These calculated values have been blurred a little, so none is exact

* baddeleyite (ZrO2), Ti substituting for Zr beside a Si atom occupying a Zr site: approximate HSE06 (remark: the host may rearrange around Si_Zr–Ti_Zr(+2)) +2/+1 charge-state transition energy above the VBM -0.07 eV